Approximate values: calculated results with some random noise added.

Using approximate r2SCAN, we find that the migration barrier E$_{m}$ in the [1 0 0] direction for Be interstitial migration in ordered ferroelectric Hf$_{0.5}$Zr$_{0.5}$O$_{2}$ (charge state +2) is 1.15 eV.
The E$_{b}$ ((Nb$_{\mathrm{Zr}}$–Sr$_{\mathrm{Zr}}$)$^{-1}$ from Nb$_{\mathrm{Zr}}^{+1}$ + Sr$_{\mathrm{Zr}}^{-2}$, positive means attraction) that approximate r2SCAN assigns to a pair made of a Nb-on-Zr substitution and a Sr-on-Zr substitution in monoclinic ZrO$_{2}$ (P2$_{1}$/c, no. 14) is about -0.11 eV.
Density functional theory with approximate r2SCAN puts the E$_{seg}$ at the most stable site for Au alloyed with K (T = 650 K) at -0.96 eV.
The entry for the BaTi$_{2}$O$_{5}$(10$\bar{1}$) [C2]/AlGaAs$_{2}$(100) [P$\bar{4}$m2] [zincblende (110)] heterojunction records the approximate r2SCAN+rVV10 with HSE06 band edges hole barrier from BaTi$_{2}$O$_{5}$ into AlGaAs$_{2}$ as about -2.96 eV.
The entry for a Σ17(223) grain boundary in Cu with P in hole 1 and Si in hole 2 records the approximate r2SCAN (Ansatz, relaxing) segregation energy normalized by the number of defects as about -0.45 eV.
With the approximate HSE06 functional, the metastable (-2/-3) charge transition level below the CBM for a pair made of a F-on-O substitution and an O-site vacancy in ferroelectric orthorhombic HfO$_{2}$ works out to 0.99 eV.
